Formula  Space group  Case  Theory  Remark  Result
Rh  Fm-3m  dilute Mn solute  ML-DFT-r2SCAN  -  dissolution energy from the elemental solute -0.8 eV
interface of Cd0.5Mg0.5S0.9375Se0.0625 with GaAs, coherently strained to (001)-oriented GaAs  -  -  ML-HSE06 + SOC  this method failed a lab check  E_v(first layer) - E_v(second layer) -1.8 eV